Formula & Symmetry & System & Functional & Remark & Result \\
\hline
La$_2$O$_2$S & P-3m1 & V$_{La}$, in the growth limit that most favours this defect & ML-r2SCAN with HSE06 band edges & further charges may be stable & formation energy with the Fermi level at midgap 2.18 eV \\
Ca$_3$Y$_3$Zn$_2$ & Pm-3n & - & ML-r²SCAN & - & mean linear CTE at 300 K 14.3 ppm/°C \\
(100)-oriented Sc$_2$SnTe$_4$ surface & C2/m & - & ML-r²SCAN & - & VBM depth below vacuum 4.55 eV \\
HgK2SiTeSe3 & Cm & (001) surface & ML-r2SCAN+rVV10 & - & specific surface energy 0.33 J m⁻² \\